PdRuV2 [#129] by ML-r2SCAN meta-GGA → intrinsic resistivity at 300 K 32.0 uOhm cm
Rh5Sc [#130] by ML-PBEsol + spin-orbit coupling → intrinsic resistivity at 300 K 23.8 uOhm cm
MoV [#221] by ML-r2SCAN meta-GGA → intrinsic resistivity at 300 K 6.6 uOhm cm
ScU [#166] by ML-DFT (PBEsol) → intrinsic resistivity at 300 K 60 uOhm cm
AgHfZr [#107] by ML-PBEsol + spin-orbit coupling → intrinsic resistivity at 300 K 26.9 uOhm cm
ScIrPt [Cmcm] by ML-r2SCAN meta-GGA → intrinsic resistivity at 300 K 19.7 uOhm cm
B4La3Mn [#25] by ML-DFT (PBEsol) → intrinsic resistivity at 300 K 106 uOhm cm
BaCa4Ag5 [P4/mmm] by ML-r2SCAN meta-GGA → intrinsic resistivity at 300 K 18.6 uOhm cm